ML-r²SCAN+rVV10 with HSE06 band edges predicts that the 1L tin disulfide/tantalum nitride (100) interface (remark: this method failed a lab check) has an n-type SBH of 0.34 eV.

ML-r2SCAN predicts that the orthorhombic Al<sub>2</sub>GeO<sub>4</sub>(100) surface (space group Ama2, no. 40) (from the bulk band edges) has a valence band maximum below the vacuum level of 7.06 eV.

ML-r2SCAN predicts that BaZn5 (space group Cmcm) has an electrical resistivity at 300 K of 34.8 micro-ohm cm.

ML-r2SCAN gives the cubic Nb<sub>4</sub>Te<sub>3</sub>(100) surface (space group I-43d, no. 220) a WF of 3.94 eV.

ML-r2SCAN predicts that orthorhombic Ni<sub>2</sub>CaSr<sub>2</sub> (space group Pnma, no. 62) has an estimated bandgap energy of 0.00 eV.

ML-r²SCAN+rVV10 predicts that a-Te<sub>38</sub>S<sub>32</sub>Ge<sub>30</sub> (remark: a learned potential made the glass) has an energy of formation from the elements of -0.10 eV/atom.

an ML model of the study of a defect (r²SCAN, against HSE06's band edges) gives interstitial Li (Li<sub>i</sub>) in monoclinic WSc<sub>2</sub>O<sub>6</sub> (space group P2<sub>1</sub>/c, no. 14) (remark: further charges may be stable) a ΔE<sub>f</sub> of the defect at midgap under optimal growth conditions for its formation of -0.71 eV.

ML-HSE06 predicts that monoclinic Cd<sub>2</sub>Sr<sub>2</sub>As<sub>3</sub> (space group C2/m, no. 12) has an estimated bandgap energy of 0.71 eV.

ML-r2SCAN predicts that orthorhombic Nb<sub>6</sub>CuSi<sub>4</sub>NiMo<sub>2</sub> (space group Immm, no. 71) has an estimated bandgap energy of 0.00 eV.

ML-r2SCAN predicts that the monoclinic RuAlO<sub>4</sub>(11-1) surface (space group P2<sub>1</sub>/c, no. 14) has a valence band maximum below the vacuum level of 6.98 eV.

ML-r²SCAN and HSE06 gives hexagonal Pb<sub>2</sub>PuAcBr<sub>2</sub>F<sub>9</sub> (space group P6<sub>3</sub>/mmc, no. 194) a low-frequency dielectric constant of 23.1.

ML-HSE06 + spin-orbit coupling gives the Al<sub>0.5</sub>Ga<sub>0.5</sub>As<sub>0.25</sub>Sb<sub>0.75</sub>/In<sub>0.5625</sub>Al<sub>0.4375</sub>As heterojunction on a (110) InP substrate (remark: this method failed a lab check) a conduction band lineup (In<sub>0.5625</sub>Al<sub>0.4375</sub>As measured from Al<sub>0.5</sub>Ga<sub>0.5</sub>As<sub>0.25</sub>Sb<sub>0.75</sub>) of -0.44 eV.